Surrogate-model predictions

tetragonal SrTiO3, Ge–Mg defect pair (Ge_Ti–Mg_Ti); ML-predicted HSE06; complex binding energy (positive = bound) for Ge_Ti^{×} + Mg_Ti^{×} -> (Ge_Ti-Mg_Ti)^{×}: 0.13 eV
diamond cubic Si (Fd-3m), interstitial K next to interstitial Si; ML-HSE06; complex binding energy (positive = bound) for K_i^{•} + Si_i^{••} -> (K_i-Si_i)^{•••}: -0.37 eV
diamond (C), O–F defect pair (O_C–F_i); estimated HSE06; complex binding energy (positive = bound) for Fermi level in the middle of the gap: 3.18 eV
YOF (R-3m), migration of the Ca_Y–V_Y pair, rhombohedral, q=-4; ML-estimated HSE06; migration barrier: 2.82 eV
monoclinic HfO2, Mn–Cu defect pair (Mn_Hf–Cu_i); surrogate HSE06 (remark: shallow levels aren't counted); (-4/-2) transition level above the valence band: 5.59 eV
CdTe (F-43m), migration of the Ta_Cd–V_Cd pair, zinc-blende, q=-1; ML-estimated HSE06; migration barrier: 1.52 eV
TiN (Fm-3m), migration of the P_Ti–V_Ti pair, rock-salt; ML-predicted r2SCAN; migration barrier: 3.44 eV
zinc-blende Si0.5Ge0.5 (F-43m), F–Sb defect pair (F_Ge–Sb_Si), atomically ordered alloy; ML-estimated HSE06 (remark: shallow levels aren't counted); (+1/+2) double donor level below the conduction band: 0.69 eV
AlAs (F-43m), diffusion of interstitial Be, zinc-blende, q=0; ML-predicted r2SCAN; migration barrier: 0.68 eV
α-Al2O3, Hf–S defect pair (Hf_Al–S_O); ML-HSE06; complex binding energy (positive = bound) for neutral defects: 0.36 eV
zinc-blende GaP (F-43m), S on P's site next to interstitial Cu; surrogate HSE06 (remark: shallow levels aren't counted); (0/+2) transition level above the valence band: 1.39 eV
Ge (Fd-3m), migration of the Ta_Ge–V_Ge pair, diamond-cubic, q=+2; ML-estimated r2SCAN; migration barrier: 1.7 eV
rutile TiO2 (P42/mnm), B on Ti's site next to a vacancy of O; surrogate HSE06; complex binding energy (positive = bound) for neutral defects: 3.04 eV
ZrO2 (P21/c), diffusion of interstitial Sc, monoclinic, q=+1; ML-estimated HSE06; migration barrier: 2.31 eV
BN (F-43m), Cl–Ga defect pair (Cl_N–Ga_B); estimated HSE06 (remark: shallow levels aren't counted); (0/+1) donor level below the conduction band: 0.94 eV
4H-SiC, Cl–O defect pair (Cl_C–O_C); estimated HSE06; complex binding energy (positive = bound) for neutral defects: 1.25 eV
A-type La2O3, Mo–Mn defect pair (Mo_La–Mn_i); surrogate HSE06; complex binding energy (positive = bound) for Mo_La′′′ + Mn_i′ -> (Mo_La-Mn_i)′′′′: 1.01 eV
α-SnO (P4/nmm), Al–Mn defect pair (Al_Sn–Mn_i); surrogate HSE06; complex binding energy (positive = bound) for Fermi level at the conduction band minimum: 0.95 eV
wurtzite GaN (P63mc), Al on Ga's site next to interstitial Cr; estimated HSE06 (remark: shallow levels aren't counted); (0/+1) donor level above the valence band: 2.77 eV
zinc-blende GaAs (F-43m), C on As's site next to interstitial Mn; surrogate HSE06; complex binding energy (positive = bound) for C_As′ + Mn_i^{••} -> (C_As-Mn_i)^{•}: 0.89 eV
ZrSiO4 (I41/amd), diffusion of interstitial Pt, zircon-type, q=+2; ML-predicted HSE06; migration barrier: 1.13 eV
wurtzite BeO (P63mc), vacancy of O next to interstitial Na; ML-estimated HSE06; complex binding energy (positive = bound) for V_O′′ + Na_i^{•} -> (V_O-Na_i)′: 4.23 eV
cubic Y2O3 (Ia-3), As–Cl defect pair (As_O–Cl_i); estimated HSE06 (remark: shallow levels aren't counted); (+4/+5) transition level above the valence band: 0.54 eV
rutile SnO2, Zn–Ni defect pair (Zn_Sn–Ni_i); ML-HSE06 (remark: shallow levels aren't counted); (+1/+2) double donor level above the valence band: 0.24 eV